Calculated results with some random noise added

Calculations on Al on Si's site next to B on Si's site in α-quartz SiO2 (P3221) with approximate HSE06 hybrid DFT (remark: the host may rearrange around Al_Si–B_Si(0)) yield an E(-1/0) - E$_{VBM}$ of 2.12 eV.